Estimates, from a fitted model

For each compound: ML-estimated static permittivity; ML-estimated electronic permittivity; ML-estimated formation enthalpy [eV per atom]; ML-estimated Debye θ [K]
Al<sub>3</sub>Zn<sub>6</sub>Sb<sub>3</sub>P<sub>4</sub>: 16.9, 12.1, -0.33, 311
thulium titanium niobium oxide TmTiNbO<sub>6</sub>: 25.0, 4.86, -3.4, 481
strontium zinc tantalate (Sr<sub>3</sub>ZnTa<sub>2</sub>O<sub>9</sub>): 32.2, 4.13, -3.1, 364
titanium(IV) nitride (Ti<sub>3</sub>N<sub>4</sub>): 69, 13.0, -1.6, 768
Ba<sub>1.8</sub>Sr<sub>0.2</sub>YbNbCe<sub>0.018</sub>O<sub>6.04</sub>: 34.8, 4.25, -3.5, 401
hafnium titanium lead oxide Hf<sub>0.53</sub>Ti<sub>0.47</sub>PbO<sub>3</sub>: 360, 5.8, -2.6, 292
O<sub>10</sub>Sc<sub>2</sub>Si<sub>3</sub>Sr: 9.4, 3.08, -3.5, 610
Ba2ZnTeO6: 16.4, 3.90, -2.4, 382
RbPrO2: 15.0, 3.56, -2.9, 320
strontium hafnium oxide Sr<sub>0.9</sub>Hf<sub>0.1</sub>O: 13.8, 3.55, -3.1, 409
Ga0.8In0.2P: 11.4, 9.1, -0.48, 405
ZnScO(LaO<sub>3</sub>): 22.7, 4.20, -3.3, 466
niobium tantalum silver oxide Nb<sub>0.76</sub>Ta<sub>0.24</sub>AgO<sub>3</sub>: 239, 6.0, -2.1, 370
Li3Pr2B3Se9: 12.5, 6.0, -1.1, 226
YbMgTiAgO5: 19.1, 4.31, -2.9, 416
BrAsOCl8: 4.52, 3.61, -0.42, 137